Estimates, from a fitted model

# ML-estimated highest optical mode frequency [cm⁻¹]; ML-estimated mean atomic volume [Å³]; ML-estimated Vickers hardness H_V [HV]
Mg0.05Be0.95Al1.9917V0.0067Fe0.0016O4 is 916, 8.26, 1800
Hf0.5Zr0.5SiO4 is 1029, 10.92, 1800
Sr3Sc0.77Co1.23O6 is 641, 13.67, 795
Li4HgP2 is 437, 17.46, 330
EuAuO3 is 628, 13.83, 674
orthorhombic Tb3MnO7 (No. 33) is 734, 12.65, 1100
Hf3C4 is 823, 12.15, 2100
Cs2TmNaF6 is 468, 18.28, 150
K3PO8 is 1024, 14.52, 160
Hf2CuCl is 262, 19.04, 380
TbSc4Fe3O12 is 700, 11.20, 1000
In0.973Te0.95O0.05 is 196, 30.5, 120
RbLiMoO4 is 934, 17.79, 220
K2ZrS3 is 382, 27.5, 140
TaTlGe3B6O18 is 1430, 12.53, 763
DySH is 882, 15.29, 515
CsCuN2 is 1551, 22.9, 190
Cs2W2O7 is 963, 17.43, 330
Ge3H9N is 2469, 12.71, 140
Ba2MgCrO6 is 768, 13.25, 1000
Nd10Bi8O27 is 610, 15.86, 529
Rb2BeH4 is 1772, 18.11, 150
Cu3TlSe2 is 204, 19.68, 90
SeO is 676, 18.76, 170
Rb2AgBiCl6 is 276, 30.5, 78
Cu3Te4As is 205, 25.9, 210
DyReAsO6 is 858, 12.97, 766
TiFeSb is 277, 17.56, 655
Li6.3VH0.7N4 is 1202, 9.28, 627
Zn2NbHS5 is 1326, 20.6, 290
Ni6SiSe5 (C2/m) is 404, 15.52, 450
CaAs5 is 281, 23.9, 270